| crystal | functional | Φ_Bn [eV] |
|---|---|---|
| orthorhombic perovskite-structured CaZrO3(001) with a Cu(111) overlayer | ML-r²SCAN+rVV10 with HSE06 band edges | 1.91 |
| Ga(010) on LaPO4(010) (monazite structure) | ML-r²SCAN+rVV10 with HSE06 band edges | 3.49 |
| In(101) on Al2O3(01−12) (corundum structure) | ML-r²SCAN+rVV10 with HSE06 band edges | 3.66 |
| zircon-structured HfSiO4(101) with a Zr(0001) overlayer | ML-r²SCAN+rVV10 with HSE06 band edges | 2.60 |
| orthorhombic perovskite-structured YAlO3(010) with a Ta(110) overlayer | ML-r²SCAN+rVV10 with HSE06 band edges | 3.38 |
| lithium metasilicate-structured Li2SiO3(100) with a Ni(001) overlayer | ML-r²SCAN+rVV10 with HSE06 band edges | 3.04 |
| ZrO2(100) (polar orthorhombic hafnia type) with a Na(110) overlayer | ML-r²SCAN+rVV10 with HSE06 band edges | 0.74 |
| bixbyite-structured Sc2O3(110) with an Al(001) overlayer | ML-r²SCAN+rVV10 with HSE06 band edges | 1.49 |